Estimates for ideal, clean interfaces

a Ti3AlC2(0001)/V2GaC(0001) junction was studied in ML-estimated r²SCAN+rVV10, where its interfacial work of separation equals 4.7 J m⁻².
Fddd TiGe2(111) on Fm-3m HoS(100) was studied in ML-estimated r²SCAN+rVV10, where its interfacial work of separation equals 1.22 J m⁻².